Surrogate-model predictions

We ran surrogate hybrid DFT (HSE06) on Mg on Hf's site next to Si on O's site in monoclinic HfO2 [P21/c] and found that its binding energy (positive if they attract) (Mg_Hf(-2) + Si_O(0) → Mg_Hf–Si_O(-2)) is 0.81 eV.
When N hopping between interstitial positions in 3C-SiC (q=+2) is calculated with ML-predicted DFT (r2SCAN), the migration barrier is 2.67 eV.